Machine-learning estimates, not calculations

We ran surrogate r2SCAN+rVV10 on an In(101) coating on YB-terminated YB₂(112̄1) (aluminium diboride structure) (remark: this method has passed no lab check, and failed one on pairs that react) and found that its ideal work of separation (W_sep) is 1.5 J m⁻².

We ran surrogate r2SCAN+rVV10 on P2₁/m HfSe₃(001) grown on R3̄m Sr₃V₂O₈(011̄2) and found that its separation work is 0.3 J m⁻².

We ran surrogate r2SCAN+rVV10 on Fm3̄m Ba₂MgWO₆(111) grown on Fd3̄m Si(110) and found that its separation work is 0.9 J m⁻².

We ran surrogate r2SCAN+rVV10 on I4/mmm ZrAl₃(001) grown on P6₃/mmc MnSb(101̄0) and found that its separation work is 1.8 J m⁻².

When P3₁21 IrGe₄(101̄1) grown on R3̄m PtCoO₂(112̄0) is calculated with surrogate r2SCAN+rVV10, the separation work is 2.4 J m⁻².

We ran surrogate r2SCAN+rVV10 on I-42d CdGeAs2(100) on I4/mmm Ba2SnO4(001) and found that its separation work is 0.8 J m⁻².

We ran surrogate r2SCAN+rVV10 on Cmcm YSi(010) on Cmcm YGe(001) and found that its separation work is 1.8 J m⁻².

We ran surrogate r2SCAN+rVV10 on Pnma HfSi(001) grown on P6₃mc Ru₇B₃(101̄0) and found that its separation work is 4 J m⁻².

When Fd3̄m LuRh₂(100) grown on I4/mmm NbGa₃(001) is calculated with surrogate r2SCAN+rVV10, the separation work is 3.9 J m⁻².

When I4/mcm KInTe₂(211) grown on I4/mmm CaO₂(001) is calculated with surrogate r2SCAN+rVV10, the separation work is 0.3 J m⁻².

We ran surrogate r2SCAN+rVV10 on I4/mmm Y₂BiO₂(101) grown on Fm3̄m ScSe(100) and found that its separation work is 0.7 J m⁻².

When a Pt(111) coating on Si-terminated Mo₅Si₃(110) (W5Si3 structure) is calculated with surrogate r2SCAN+rVV10 (remark: this method has passed no lab check, and failed one on pairs that react), the ideal work of separation (W_sep) is 4.3 J m⁻².

When P6₃/mmc TaS₂(0001) grown on Pbam Y₄C₅(110) is calculated with surrogate r2SCAN+rVV10, the separation work is 1.7 J m⁻².

When a TiAl(101) coating on NiSi(011) (MnP structure) is calculated with surrogate r2SCAN+rVV10 (remark: this method has passed no lab check, and failed one on pairs that react), the ideal work of separation (W_sep) is 3.1 J m⁻².

We ran surrogate r2SCAN+rVV10 on I4₁md NbP(001) grown on P4/nmm WO₃(001) (remark: this method failed a lab check: work of separation) and found that its separation work is 1.9 J m⁻².

When Pm3̄m UO₃(110) grown on R3̄m CuAlO₂(011̄2) is calculated with surrogate r2SCAN+rVV10, the separation work is 1.2 J m⁻².

We ran surrogate r2SCAN+rVV10 on C2/m Sr₂Ru₃O₁₀(101̄) grown on Fm3̄m CaS(100) (remark: this method failed a lab check: work of separation) and found that its separation work is 1.1 J m⁻².

When I4/mmm NbGa₃(001) grown on Pm3̄m PdCu₃(100) is calculated with surrogate r2SCAN+rVV10, the separation work is 4 J m⁻².

We ran surrogate r2SCAN+rVV10 on Pm3̄m PaIr₃(100) grown on I4₁/a BaMoO₄(101) (remark: this method failed a lab check: work of separation) and found that its separation work is 1.1 J m⁻².

When Pm-3m LaPb3(110) on Pm-3m TiIr3(110) is calculated with surrogate r2SCAN+rVV10, the separation work is 3 J m⁻².

When P4₂/mnm IrO₂(110) grown on C2/m TaTe₂(201̄) is calculated with surrogate r2SCAN+rVV10, the separation work is 0.9 J m⁻².

We ran surrogate r2SCAN+rVV10 on C2/m CuAl(112̄) grown on Im3̄m Fe(100) and found that its separation work is 3.7 J m⁻².

We ran surrogate r2SCAN+rVV10 on P6/mmm ThNi₂(101̄0) grown on Fm3̄m TaC(100) and found that its separation work is 3.1 J m⁻².

We ran surrogate r2SCAN+rVV10 on Fm3̄m Pt(111) grown on Pm3̄m YbHg(111) and found that its separation work is 3.4 J m⁻².